Learned estimates of DFT results for materials that may not exist (not first-principles results)

Task: estimate the ML-DD-RSH-CAM result for the Cl(S) defect in SrS3 (No. 41) (remark: further charges may be stable).
Answer: E_CBM - E(-/0) 1.69 eV

Task: estimate the ML-r²SCAN+rVV10 with HSE06 band edges result for the V(Ta) defect in BiTa2O6F (No. 7) (remark: further charges may be stable).
Answer: E_CBM - E(-/0) 2.97 eV

Q: What does ML-r²SCAN+rVV10 with HSE06 band edges give for Li on In's site in Li2InAlTe4 (I-4) (remark: further charges may be stable)?
A: The E_CBM - E(-/0) is 1.93 eV.

Task: estimate the ML-r²SCAN with HSE06 band edges result for the Ta(Se) defect in beta-LiAsSe2 (remark: further charges may be stable).
Answer: E_CBM - E(-/0) 0.27 eV

Q: What does ML-HSE06 hybrid DFT give for the Al(Sn) defect in Cu6Zn3Sn3Se4S8 (No. 8) (remark: further charges may be stable)?
A: The E_CBM - E(-/0) is 0.88 eV.

Q: What does ML-HSE06 hybrid DFT give for Al on Si's site in Zn2GeSiP4 (I-4) (remark: further charges may be stable)?
A: The E_CBM - E(-/0) is 1.86 eV.

Q: What does ML-r²SCAN with HSE06 band edges give for interstitial Tm in Tm3B5O12 (Pmna) (remark: further charges may be stable; 4f levels left out)?
A: The E_CBM - E(-/0) is 0.83 eV.

Q: What does ML-r²SCAN with HSE06 band edges give for N on O's site in Ge(TeO3)2 (P21/c) (remark: further charges may be stable)?
A: The E_CBM - E(-/0) is 3.24 eV.

Q: What does ML-HSE06 hybrid DFT give for the C(O) defect in MgO (remark: further charges may be stable)?
A: The E_CBM - E(-/0) is 2.80 eV.

Q: What does ML-r²SCAN with HSE06 band edges give for the Co(Zn) defect in ZnCo2Se4 (No. 227) (remark: further charges may be stable)?
A: The E_CBM - E(-/0) is 0.38 eV.

Task: estimate the ML-DD-RSH-CAM result for the Zn(O) defect in ordered Zn0.75Mg0.25O (No. 215) (remark: further charges may be stable).
Answer: E_CBM - E(-/0) 0.12 eV

Task: estimate the ML-HSE06 hybrid DFT result for the Mo(Be) defect in BeCN2 (No. 122) (remark: further charges may be stable).
Answer: E_CBM - E(-/0) 1.45 eV

Task: estimate the ML-DD-RSH-CAM result for the Dy(K) defect in Cs2KAlP2 (No. 72) (remark: further charges may be stable; 4f levels left out).
Answer: E_CBM - E(-/0) 0.02 eV

Task: estimate the ML-r²SCAN with HSE06 band edges result for the Zn(In) defect in ordered In0.5Al0.5P (No. 122) (remark: further charges may be stable).
Answer: E_CBM - E(-/0) 2.29 eV

Task: estimate the ML-r²SCAN with HSE06 band edges result for N on S's site in CuCdGaS3 (Cm) (remark: further charges may be stable).
Answer: E_CBM - E(-/0) 1.14 eV

Task: estimate the ML-HSE06 hybrid DFT result for the V(Sb) defect in AcSb3S6 (No. 8) (remark: further charges may be stable).
Answer: E_CBM - E(-/0) 1.31 eV